Estimates for ideal, clean interfaces

Crystal	Theory	Remark	Interface separation energy [J/m^2]
cubic ZnS(110) deposited on trigonal ZrSe$_{2}$(0001)	ML-predicted r²SCAN+rVV10	-	0.21
cubic HfRu(110) deposited on ilmenite-type CaSnO$_{3}$(10-14)	ML-predicted r²SCAN+rVV10	this method failed a lab check: work of separation	2.95
tetragonal Hf$_{3}$Ge$_{2}$(100) deposited on orthorhombic Cu$_{3}$Sn(100)	ML-predicted r²SCAN+rVV10	-	2.84
fcc Pd(110) deposited on tetragonal Y$_{2}$BiO$_{2}$(001)	ML-predicted r²SCAN+rVV10	-	3.7
hexagonal NbB$_{2}$(11-20) deposited on monoclinic MoO$_{2}$(010)	ML-predicted r²SCAN+rVV10	-	2.32
Fm-3m LaSe(100) on P-6m2 TaN(10-10)	ML-predicted r²SCAN+rVV10	-	2
tetragonal BaNb$_{4}$O$_{6}$(001) deposited on cubic RbCaF$_{3}$(100)	ML-predicted r²SCAN+rVV10	this method failed a lab check: work of separation	0.88
P63/mmc K3P(10-10) on Pbcn Rh2O3(100)	ML-predicted r²SCAN+rVV10	-	0.91
tetragonal Zr$_{3}$Te(100) deposited on tetragonal SrWO$_{4}$(001)	ML-predicted r²SCAN+rVV10	this method failed a lab check: work of separation	1.59
I4/mmm Dy2O2Te(103) on Fd-3m MgAl2O4(110)	ML-predicted r²SCAN+rVV10	-	1.42
hexagonal Hf(0001) deposited on tetragonal PdHg(110)	ML-predicted r²SCAN+rVV10	-	3.57
tetragonal Zr$_{2}$Ni(101) deposited on SnSe(010) [Cmcm]	ML-predicted r²SCAN+rVV10	this method failed a lab check: work of separation	2.1